Estimated by a model fitted to DFT

With surrogate HSE06, we obtain for a F atom at an interstitial site beside Be in place of one C atom in C in Fd-3m an energy lowering upon pairing, Be_C(0) + F_i(-1) → Be_C–F_i(-1) of 2.65 eV.
Calculations on the interstitial Cr atom in the +3 charge state in SnO in P4/nmm (tetragonal) with surrogate r2SCAN yield a migration enthalpy of 1.08 eV.
Calculations on B on Ge's site next to Pt on Ge's site in SiGe, ordered as zinc blende (the real alloy is random) with estimated HSE06 yield a binding energy (attraction positive) for B_Ge(-1) + Pt_Ge(0) → B_Ge–Pt_Ge(-1) of 0.09 eV.
Calculations on substitutional Zr on the Ga sublattice beside B in place of one Ga atom in In0.5Ga0.5As, with In and Ga in alternate (001) planes (the real alloy is mostly random) with ML-HSE06 yield a binding energy (positive if they attract) (B_Ga(0) + Zr_Ga(+1) → B_Ga–Zr_Ga(+1)) of 0.03 eV.
With estimated HSE06, we obtain for a nearest-neighbor pair of a zinc atom occupying a silicon site and silver on the silicon site in diamond cubic Si in Fd-3m a binding energy (positive if they attract) (Ag_Si(0) + Zn_Si(0) → Ag_Si–Zn_Si(0)) of 1.8 eV.
With ML-HSE06, we obtain for a single Co interstitial with substitutional C on the B site as its nearest neighbour in bulk hexagonal BN a binding energy (attraction positive) for C_B(+1) + Co_i(+1) → C_B–Co_i(+2) of -1.18 eV.
With ML-estimated HSE06, we obtain for Mg at a site normally held by Cu next to Sn at a site normally held by Cu in cuprite Cu2O a binding energy (positive if they attract) (Mg_Cu(+1) + Sn_Cu(+1) → Mg_Cu–Sn_Cu(+2)) of -0.27 eV.
With estimated HSE06, we obtain for N atom at an interstitial site in the -1 charge state in In2O3 in Ia-3 (bixbyite) an energy barrier for diffusion (excluding formation) of 1.99 eV.
Calculations on a complex of Se occupying one As site and Si occupying one Ga site at nearest-neighbour separation in cubic GaAs with ML-predicted HSE06 (remark: shallow levels aren't counted) yield a location of ε(+2/0) above the valence band edge of 1.11 eV.
With ML-r2SCAN, we obtain for mobile interstitial Mg, q = 0 in monoclinic HfO2 a diffusion barrier of 2.22 eV.
With surrogate HSE06, we obtain for a single S vacancy as a nearest neighbour of Zn at an interstitial site in sphalerite (ZnS) a fixed-charge binding energy (q = 0) of 2.2 eV.
Calculations on an interstitial Cl atom adjacent to N at a site normally held by O in β-Ga2O3 with ML-estimated HSE06 (remark: shallow levels aren't counted) yield a ε(+4/+2) above the valence band maximum of 0.67 eV.
Calculations on the -4 state of substitutional Ni on the La sublattice diffusing with a La vacancy in La2O3 in P-3m1 (hexagonal) with ML-estimated HSE06 yield a migration energy of 1.46 eV.
With surrogate r2SCAN, we obtain for diffusing Br interstitials [+1] in SnO2 (rutile) a migration barrier of 0.54 eV.
With ML-estimated HSE06, we obtain for migration of interstitial Mo in CaF2 in Fm-3m (fluorite-type, charge +4) a diffusion barrier of 2.44 eV.
With ML-HSE06, we obtain for an interstitial H atom and Ba on the Ga sublattice on neighbouring sites in alpha-GaN a binding energy of the complex formed via Ba_Ga(-1) + H_i(+1) → Ba_Ga–H_i(0) of 1.51 eV.